All results below come from a machine-learned surrogate that estimates what the named method would give; none is a calculation or measurement. Some random noise has been added.

Using ML-estimated HSE06, we find that the E_bind for neutral defects (> 0 is attractive) for Cr on Ge's site next to Si on O's site in rutile GeO2 (P42/mnm) is -0.09 eV.
In this work, the segregation energy (best interface site versus semiconductor bulk, negative values favour pile-up) for a single Ti interstitial where PtGe (MnP type) meets Si(111) (remark: an idealized interface) at the ML-estimated r2SCAN level is -1.42 eV.
Entry for an extra Zn atom between lattice sites sitting between the Sc$_{2}$Pt film and the Si(110) surface (remark: an idealized interface): ML-estimated r2SCAN segregation energy = about -1.3 eV.
Estimated pair binding energy (neutral defects, positive if bound) for Na on Si's site next to interstitial Ta in zinc-blende SiGe (F-43m, an ordered alloy) (ML-estimated HSE06): 2.3 eV.
ML-estimated HSE06 puts the complex binding energy (energy cost of separating the pair) for neutral pair from neutral constituents for Li on Ge's site next to interstitial O in zinc-blende SiGe (F-43m, an ordered alloy) at 2.01 eV.
System: the Sn(100)/CeO$_{2}$(111) stack with B at an areal density of 8.7 nm^-2 between the layers (remark: this method failed a lab check: a work of adhesion's change between two substrates); functional: ML-estimated r2SCAN+rVV10; work of separation (relaxed separated slabs minus the joined interface, per unit area, with the impurity on its preferred side): 0.8 J m-2.
